HfSc2Se3O6 (Cmce) was studied in ML-r²SCAN shifted to the HSE06 gap, where its birefringence at long wavelengths equals 0.53.
Within ML-r²SCAN+rVV10 shifted to the HSE06 gap, K3BiCl6 (C2/c) is found to have a birefringence at long wavelengths of 0.0149.
K2PuSbS4 (P2/m) was studied in ML-r²SCAN+rVV10 shifted to the HSE06 gap, where its birefringence at long wavelengths equals 0.28.
Sm3FeGaS7 (P3m1) was studied in ML-r²SCAN shifted to the HSE06 gap, where its birefringence at long wavelengths equals 0.044.
Within ML-r²SCAN+rVV10 shifted to the HSE06 gap, C2H16N4O18P2U2 (P-1) is found to have a birefringence at long wavelengths of 0.100.
Within ML-r²SCAN+rVV10 shifted to the HSE06 gap, CsNbAtHF8 (P2_1) is found to have a birefringence at long wavelengths of 0.114.
Within ML-r²SCAN shifted to the HSE06 gap, Na2SnRh2O6 (C2/m) is found to have a birefringence at long wavelengths of 0.29.
KHgSF3 (Pnma) was studied in ML-r²SCAN+U shifted to the HSE06 gap, where its birefringence at long wavelengths equals 0.221.
Within ML-r²SCAN+rVV10 shifted to the HSE06 gap, Li(H2SO4)3(HSO4) (P1) is found to have a birefringence at long wavelengths of 0.047.
C6H6AsBrO3 (P2_1/c) was studied in ML-r²SCAN+rVV10 shifted to the HSE06 gap, where its birefringence at long wavelengths equals 0.199.
Ge3Te2I2 (C2/c) was studied in ML-r²SCAN+rVV10 shifted to the HSE06 gap, where its birefringence at long wavelengths equals 0.69.
RbVO(SO4)2 (P21/c) was studied in ML-r²SCAN shifted to the HSE06 gap, where its birefringence at long wavelengths equals 0.079.
LiGe2N3 (Cmc2_1) was studied in ML-r²SCAN shifted to the HSE06 gap, where its birefringence at long wavelengths equals 0.036.
Within ML-r²SCAN+U shifted to the HSE06 gap, Ba2Y2Ti4O13 (C2/m) is found to have a birefringence at long wavelengths of 0.054.
Within ML-r²SCAN shifted to the HSE06 gap, Ba20Ru11TaO48 (Pm) is found to have a birefringence at long wavelengths of 0.187.
Within ML-r²SCAN shifted to the HSE06 gap, Y2TeO6 (P4_2/mnm) is found to have a birefringence at long wavelengths of 0.070.
Within ML-r²SCAN+rVV10 shifted to the HSE06 gap, Rb6CaF8 (R-3) is found to have a birefringence at long wavelengths of 0.0016.
monoclinic Y2WO6 was studied in ML-r²SCAN shifted to the HSE06 gap, where its birefringence at long wavelengths equals 0.076.
NpCl3 (P6_3/mmc) was studied in ML-r²SCAN shifted to the HSE06 gap, where its birefringence at long wavelengths equals 0.068.
CsY3Be7AgF25 (P2_1/m) was studied in ML-r²SCAN shifted to the HSE06 gap, where its birefringence at long wavelengths equals 0.0048.
Within ML-r²SCAN+rVV10 shifted to the HSE06 gap, Fr2CeScSe4 (P2/m) is found to have a birefringence at long wavelengths of 0.084.
Within ML-r²SCAN shifted to the HSE06 gap, Na2Er2Al2TeO10 (P2_1/c) is found to have a birefringence at long wavelengths of 0.0169.
Within ML-r²SCAN shifted to the HSE06 gap, K4Rb4Ba2Te3Se3 (P-1) is found to have a birefringence at long wavelengths of 0.0214.
Cu14O16(SO2)(SO4)4 (Amm2) was studied in ML-r²SCAN shifted to the HSE06 gap, where its birefringence at long wavelengths equals 0.40.